# Output of a DFT surrogate (not first-principles results)

At the ML-r2SCAN+rVV10 level, the Mo-terminated Mo3Si(001)–CuZn(110) interface (remark: this method failed a lab check) shows a work of separation of 3.20 J/m^2.